Machine-learning estimates, not calculations

SnO2, -5 state of Y_Sn + V_Sn complex, rutile | estimated HSE06 | migration enthalpy 2.8 eV
GaP (F-43m), Si(P) diffusing via V(P) with charge +2, zinc-blende | ML-HSE06 | rate-limiting migration barrier 2.48 eV
C (Fd-3m), migration of interstitial B, diamond-cubic, charge -2 | ML-estimated r2SCAN | diffusion barrier 2.67 eV
Ge, +1 state of mobile interstitial Ni, diamond-cubic | ML-estimated r2SCAN | rate-limiting migration barrier 0.12 eV
HfO2, Cd_Hf–V_Hf complex [-6], polar orthorhombic | ML-predicted HSE06 | energy barrier for diffusion (excluding formation) 2.35 eV
silicon, substitutional Ga on the Si sublattice diffusing with a Si vacancy with charge -2 | ML-r2SCAN | activation energy for migration 1.18 eV
NiSi2 (Fm-3m), F(Ni) diffusing via V(Ni), fluorite-type | surrogate r2SCAN | diffusion barrier 2.77 eV
WSe2 (P63/mmc), interstitial Fe atom carrying total charge 0, bulk 2H | estimated r2SCAN | long-range migration barrier 1.02 eV
Si2N2O, interstitial Ge atom with charge +4, orthorhombic | surrogate r2SCAN | rate-limiting migration barrier 1.21 eV
wurtzite BeO, interstitial Sb atom [+1] | ML-predicted HSE06 | migration energy 1.61 eV
tetragonal ZrO2, Ni(i) [+2] | ML-r2SCAN | rate-limiting migration barrier 2.27 eV
SiO2 (P3221), Zn migration by the interstitial mechanism, α-quartz, charge +1 | ML-predicted r2SCAN | hopping barrier for long-range diffusion 0.07 eV
WC-type TaN (P$\bar{6}$m2), vacancy-mediated vanadium diffusion on the nitrogen sublattice | ML-predicted r²SCAN | migration barrier 4.73 eV
LaAlO3, 0 state of Cd on interstitial sites, rhombohedral | ML-r2SCAN | hopping barrier for long-range diffusion 0.94 eV
In2O3 (Ia-3), Al_i(+1), bixbyite | surrogate r2SCAN | long-range migration barrier 1.81 eV
GaSb (F-43m), Li migration by the vacancy mechanism, zinc-blende, on Ga's site, paired with a vacancy of Ga, charge -3 | ML-r2SCAN | migration barrier 1.59 eV
TiC (Fm-3m), Cr_Ti bound to a nearest-neighbour Ti vacancy, rock-salt | ML-estimated r2SCAN | long-range migration barrier 5.2 eV
zinc-blende ZnTe, Mo in interstitial configuration [+1] | ML-estimated r2SCAN | migration barrier 0.93 eV
AlN (P63mc), Ar interstitial in the 0 charge state, wurtzite | ML-predicted r2SCAN | migration enthalpy 0.98 eV
WS2, Ta interstitial carrying total charge +3, bulk 2H | ML-estimated HSE06 | diffusion barrier 1.59 eV
Si3N4, mobile interstitial Pt in the +2 charge state, β-phase | ML-estimated HSE06 | migration enthalpy 0.74 eV
zinc-blende GaAs, P interstitial, q = +3 | surrogate HSE06 | migration barrier 1.31 eV
YOF (R-3m), Ca atom at an interstitial site in charge state +2, rhombohedral | estimated HSE06 | rate-limiting migration barrier 1.87 eV
ZnS, Sb on interstitial sites [+2], zinc-blende | ML-predicted r2SCAN | rate-limiting migration barrier 0.88 eV